These calculated values have been blurred a little, so none is exact

approximate HSE06 run on C [Fd-3m], substitutional germanium on the carbon sublattice beside aluminum substituting for carbon finished: binding energy (Fermi level at the valence band's top) = 1.67 eV
approximate HSE06 run on monoclinic HfO2, Ba at a site normally held by Hf directly beside Zr occupying one Hf site (remark: the host may rearrange around Ba_Hf–Zr_Hf(+1); a lower state of Ba_Hf–Zr_Hf(+1) may be missing; the host may rearrange around Ba_Hf(+1); a lower state of Ba_Hf(+1) may be missing) finished: binding energy with the Fermi level at the host's own trapped hole's level = 0.15 eV